| Crystal | Space group | System | Method | Remark | Result |
|---|---|---|---|---|---|
| triclinic SnTi4Zr2Hf2O18 | P-1 | - | ML-DFT-HSE06 | - | electronic dielectric constant 4.9 |
| Pb3Ta on amorphous HfO2 with 2 O/nm² between them | - | - | ML-DFT-r2SCAN | a learned potential made the glass; this method failed a lab check | EWF 4.3 eV |
| rhombohedral ScNaSe2 | R-3m | H_i | an ML model of the study of a defect (r2SCAN, against HSE06's band edges) | further charges may be stable | defect formation enthalpy at mid-gap E_F under the growth conditions most favourable to the defect 2.0 eV |
| non-crystalline Te32S26Ge23Si13Sb6 | - | - | ML-r2SCAN+D3 | a learned potential made the glass | formation energy per atom -0.2 eV/atom |
| orthorhombic InBH4 | Cmcm | - | ML-DFT-r2SCAN | - | low-frequency dielectric constant 14 |
| non-crystalline Si0.47Sc0.31La0.22O1.04N0.47 | - | - | ML-DFT-HSE06 | a learned potential made the glass | estimated energy gap including band tails 4.2 eV |
| largely disordered BeIr/amorphous HfO2 gate stack, interfacial oxygen 7 nm⁻² | - | - | ML-DFT-r2SCAN | a learned potential made the glass | work of separation with slabs frozen at the interface geometry 3.6 J/m² |
| tetragonal Tl2MnSr2Ge2S8 | I-42m | - | ML-r2SCAN+rVV10 | - | E_form -1.1 eV/atom |
| Ni(001) on MoO2(010) (tugarinovite structure) | - | - | ML-r2SCAN+rVV10 | this method failed a lab check | W_sep 2.3 J/m² |
| Au (110) contact to 1L arsenene | - | - | ML-r2SCAN+rVV10 | - | unrelaxed interfacial cleavage energy 1.0 J/m² |
| HgMgTe (31.25% Hg)–CdMgTe (87.5% Cd) heterointerface, coherently strained to (001)-oriented CdTe | - | - | ML-HSE06 + spin-orbit coupling | this method failed a lab check | conduction band step from the first layer to the second layer 0.0 eV |
| crystalline ZrC/amorphous ZrO2 gate stack | - | - | ML-DFT-r2SCAN | a learned potential made the glass; this method failed a lab check | EWF 4.4 eV |